Machine-learning estimates for real and hypothetical materials:

[an ML model of a dielectric-dependent hybrid+SOC] β-Al0.5In0.25Ga1.25O3/β-Al0.5Ga1.5O3 on β-Al1.5In0.25Ga0.25O3(001) (remark: this method failed a lab check): barrier height for holes going from β-Al0.5In0.25Ga1.25O3 to β-Al0.5Ga1.5O3 = 0.1 eV
[an ML model of a dielectric-dependent hybrid+SOC] Ba0.5Pb0.5Sn0.5Ti0.5O3/potassium niobate heterojunction, (001) orientation, at the in-plane lattice constant of LSAT (remark: this method failed a lab check): barrier height for holes going from Ba0.5Pb0.5Sn0.5Ti0.5O3 to KNbO3 = 0.6 eV
[an ML model of a dielectric-dependent hybrid+SOC] lanthanum scandate/La0.5Bi0.5LuO3 heterojunction, (001) orientation, at the in-plane lattice constant of SrHf0.75Sn0.25O3 (remark: this method failed a lab check): barrier height for holes going from LaScO3 to La0.5Bi0.5LuO3 = -0.9 eV
[an ML model of a dielectric-dependent hybrid+SOC] AgTaO3/KNbO3 on LaScO3(001) (remark: this method failed a lab check): barrier height for holes going from AgTaO3 to KNbO3 = 0.3 eV
[an ML model of a dielectric-dependent hybrid+SOC] BiGa0.75Sc0.25O3/PbZr0.25Ge0.75O3 heterojunction, (001) orientation, at the in-plane lattice constant of SrHfO3 (remark: this method failed a lab check): barrier height for holes going from BiGa0.75Sc0.25O3 to PbZr0.25Ge0.75O3 = 0.0 eV
[an ML model of a dielectric-dependent hybrid+SOC] potassium tantalate/calcium zirconate heterojunction, (001) orientation, at the in-plane lattice constant of KNbO3 (remark: this method failed a lab check): barrier height for holes going from KTaO3 to CaZrO3 = 0.3 eV
[an ML model of a dielectric-dependent hybrid+SOC] silver niobate/barium zirconate heterojunction, (001) orientation, at the in-plane lattice constant of PrScO3 (remark: this method failed a lab check): barrier height for holes going from AgNbO3 to BaZrO3 = 1.1 eV
[an ML model of a dielectric-dependent hybrid+SOC] β-Al0.5In0.5GaO3/β-Al0.25In0.25Ga1.5O3 heterojunction, (010) orientation, at the in-plane lattice constant of β-AlIn0.5Ga0.5O3 (remark: this method failed a lab check): barrier height for holes going from β-Al0.5In0.5GaO3 to β-Al0.25In0.25Ga1.5O3 = 0.2 eV